crystal, space group, theory, result
monoclinic K3GaF6, P21/c, ML-r²SCAN shifted to the HSE06 gap, direct optical absorption onset E_onset at 1 μm⁻¹ 9.01 eV
tetragonal Sb2RuPt, P4/mmm, ML-r²SCAN, abs(P(EF)) 5.4 %
orthorhombic La4PZr3, Cmmm, ML-r²SCAN, intensity reflection coefficient at 650 nm 61.9 %
monoclinic NaLa3SiS3, Pm, ML-r²SCAN with spin–orbit coupling, spin splitting of the conduction band 0.2 meV